# Properties predicted by machine learning for possibly hypothetical materials (not calculations)

| Crystal | Space group | Functional | Imaginary dielectric function ε_2 (interband only) at 1.25 eV |
|---|---|---|---|
| Ni8 Sc3 Ti5 | No. 221 | ML-r²SCAN | 13.9 |